# Values estimated by a neural network for known or invented materials (not calculations)

Formula	Space group	System	Functional	Remark	Transition level above valence band (+1/0) [eV]
CaP8	P-1	phosphorus vacancy	ML-DD-RSH-CAM	further charges may be stable	0.48